monoclinic Cu2Al2Te3Se (C2), Te-site N by ML-HSE06 (remark: further charges may be stable) -> (0/-) acceptor level above the valence band 0.03 eV
orthorhombic Cd2SiS4 (Pnma), interstitial Si by ML-HSE06 (remark: further charges may be stable) -> (0/-) acceptor level above the valence band 2.48 eV
tetragonal barium triselenide (BaSe3) (P-421m), Se-site Bi by ML-DD-RSH-CAM (remark: further charges may be stable) -> (0/-) acceptor level above the valence band 1.10 eV
rhombohedral AuOF (R-3), O-site Cl by ML-HSE06 (remark: further charges may be stable) -> (0/-) acceptor level above the valence band 3.12 eV